Approximate values: calculated results with some random noise added.

The short answer is that the approximate r2SCAN segregation energy (from the interior of Si) for Bi_Ge or Bi_Si at the Ge/Si(001) interface (areal density 0.84 × 10¹⁴ cm⁻²) is about 0.06 eV.
Estimated binding energy (positive if they attract) (between neutral defects) for W on Hf's site next to a vacancy of Zr in HfZrO4 (Pc, an ordered alloy) (remark: v_Zr(0) can rearrange into a lower defect; the host may rearrange around v_Zr(0); v_Zr can rearrange into a lower defect; a level of W_Hf–v_Zr may be missing) (approximate HSE06): 4.19 eV.
The value we adopt for the approximate r2SCAN metastable transition level above valence band (-2/-3) of Si on Hf's site next to interstitial N in monoclinic HfO2 (P21/c) (remark: the host may rearrange around Si_Hf–N_i(-3)) is about 1.2 eV.
Approximate r²SCAN (Ansatz, unrelaxed) shift of the electron barrier for the B-doped a-Ti0.50Si0.50/Si contact (sample 3, dopant on Si site 1 in plane 3, with 4 Si neighbors): about 0.32 eV.
[approximate r²SCAN+rVV10 with HSE06 band edges] The electron barrier for the hexagonal Ho(10-10)/orthorhombic La2TiO5(010) interface (remark: this method failed a lab check: a barrier's change between two metals on one substrate; 4f levels left out) is about 0.72 eV.
The value we adopt for the approximate HSE06 transition level below conduction band (0/-1) of a scandium-for-silicon substitution complexed with a scandium-for-silicon substitution in 4H-SiC is 2.60 eV.
The value we adopt for the approximate HSE06+SOC electron barrier from the first layer into the second of an Al0.6875Ga0.3125As0.6875P0.3125/AlAsP (P content 43.75%) heterostructure, pseudomorphic on GaAs0.375P0.625(001) is -0.03 eV.
For orthorhombic SrCO3(101) on a rhombohedral LaAlO3(01-12) substrate, we find the approximate r²SCAN+rVV10 with HSE06 band edges valence offset (film less substrate) to be about -1.78 eV.
The value we adopt for the approximate r²SCAN+rVV10 with HSE06 band edges valence offset (film less substrate) of tetragonal CaO2(001) on a cubic CdS(110) substrate is about -0.1 eV.
At the approximate r2SCAN level, the activation energy of diffusion for diffusion of the Ge_{Rh}-V_{Rh} complex in fcc Rh (Fm-3m) is 2.4 eV.
Q: What is the approximate r²SCAN+rVV10 with HSE06 band edges conduction offset (film less substrate) for orthorhombic Au2O3(010) on an orthorhombic FeSe2(001) substrate? A: 0.21 eV.
